Neural-network predictions for possibly hypothetical materials (not first-principles results):

BaAu2SnS4 in I222
functional: ML-r²SCAN and r²SCAN+rVV10
low-frequency dielectric constant: 12

Ba8Mn3Zn8 in R3m
functional: ML-r2SCAN
modulus of elasticity in shear: 10 GPa

InAlP2(110)/YGa2 interface
functional: ML-r²SCAN with HSE06 band edges
remark: this method failed a lab check
electron injection barrier: 0.9 eV

MgGaAlO4 in Imma
functional: ML-r2SCAN
ion-clamped dielectric constant: 3.2

Co4Eu5Fe3Pt2 in Amm2, (120)-oriented surface
functional: ML-r2SCAN
WF: 2.9 eV

Al3Sc5 in P4/mmm
functional: ML-r2SCAN
ωp: 2.7 eV

Pd3V on top of a-SiO2
functional: ML-r2SCAN
remark: a learned potential made the glass; this method failed a lab check
effective work function: 4.5 eV

4H-SiC(000-1)/HfIr3 interface
functional: ML-r2SCAN
interfacial energy: 1.3 J m⁻²

TiNBr bilayer
functional: ML-r²SCAN+rVV10
remark: this method failed a lab check
interlayer separation energy: 0.25 J m⁻²

Ca2YPt in P4mm
functional: ML-r2SCAN
incompressibility: 33 GPa

Fe8Rh in I4/mmm, (310)-oriented surface
functional: ML-r2SCAN
WF: 4.0 eV

Bi2Te3 monolayer supported on Ru(10-10)
functional: ML-r²SCAN+rVV10
unrelaxed work of separation W_sep: 3.3 J m⁻²

largely disordered Ta3Sr on top of a-SiO2
functional: ML-r2SCAN
remark: a learned potential made the glass
unrelaxed work of separation: 3.3 J m⁻²

Mg5Rh6Sb in Immm, Rh and Mg on each other's sites, charge: 0
functional: ML-r2SCAN
E_f (close antisite pair): 1.9 eV

AsGeTh2 in R-3m
functional: ML-r2SCAN
E_form: -1.3 eV atom⁻¹

BiF8H2K2 in P21/c
functional: ML-r2SCAN
effective hole mass: 24 mₑ

N3Sr2V in Cmc21, native N interstitial
functional: ML-r²SCAN with HSE06 band edges
remark: further charges may be stable
(1+/0) defect level above the top of the valence band: 0.7 eV

P4/nmm BiOI(001) on P-421m BaS3(100)
functional: ML-r²SCAN+rVV10 with HSE06 band edges
band offset VBM(BiOI) − VBM(BaS3): -1.2 eV

Co4InLu in F-43m, (331)-oriented surface
functional: an ML model of the study of adsorption in HSE06+D4 (starting from r²SCAN+rVV10's structures)
HSE06-D4 adsorption energy of CO: -2.3 eV

Cr2K2O7 in C2/c
functional: ML-HSE06
ion-clamped dielectric constant: 2.7

Ag3Li in P-1
functional: ML-r2SCAN
ωp: 7.4 eV

ThZn2 in Fd-3m, (100)-oriented surface
functional: ML-r2SCAN
γ_surf: 1.3 J m⁻²

In0.5625Ga0.4375As0.8125P0.1875/In0.875Ga0.125As0.625P0.375 heterojunction, coherently strained to (110)-oriented AlAs0.25P0.75
functional: ML-HSE06 with spin–orbit coupling
remark: this method failed a lab check
band offset VBM(In0.5625Ga0.4375As0.8125P0.1875) − VBM(In0.875Ga0.125As0.625P0.375): 0.0 eV

MoTa6W2 in C2/m, (110)-oriented surface
functional: ML-r2SCAN
WF: 4.0 eV